Ag2Po3Os2Se3 (P21), (001) surface | ML-DFT (r2SCAN) | ionization potential 4.62 eV
NiBPb6F20 (Pmmm), (120) surface | ML-DFT (r2SCAN) | ionization potential 7.52 eV
YTaIr2Sb2 (Pmm2), (100) surface | ML-DFT (r2SCAN) | ionization potential 3.73 eV
SrAg2O2 (strontium silver oxide) (#141), (100)-oriented surface | ML-DFT (r2SCAN) | ionization potential 4.26 eV
Cs3IrSe3 (cesium iridium selenide) (#198), (110)-oriented surface | ML-DFT (r2SCAN) | ionization potential 2.83 eV
RaTm2O4 (Cmcm), (170) surface | ML-DFT (r2SCAN) (remark: 4f levels left out) | ionization potential 4.25 eV
Cs2PbO4 (cesium lead oxide) (#62), (101)-oriented surface | ML-r²SCAN+rVV10 | ionization potential 4.51 eV
Eu(OH)Br (#12), (001)-oriented surface | ML-DFT (r2SCAN) | ionization potential 2.80 eV
Ra3Y2MoO9 (radium yttrium molybdenum oxide) (#164), (0001)-oriented surface | ML-DFT (r2SCAN) | ionization potential 3.55 eV
InTiO3 (indium titanium oxide) (#147), (10-11)-oriented surface | ML-r²SCAN+U+rVV10 | ionization potential 6.37 eV
TiSe3 (titanium triselenide) (#11), (001)-oriented surface | ML-r²SCAN+D4 | ionization potential 5.10 eV
CdSi7Sb2 (I-4m2), (001) surface | ML-DFT (r2SCAN) | ionization potential 3.95 eV
C16H17NO4S2 (#2), (0001)-oriented surface | ML-r²SCAN+rVV10 | ionization potential 5.09 eV
FrRbAt2O6 (#6), (010)-oriented surface | ML-r²SCAN+U | ionization potential 5.66 eV
BaCaInF7 (P2/c), (001) surface | ML-DFT (r2SCAN) | ionization potential 7.72 eV
Sr3In3N5 (strontium indium nitride) (#2), (10-1)-oriented surface | ML-DFT (LDA) | ionization potential 3.26 eV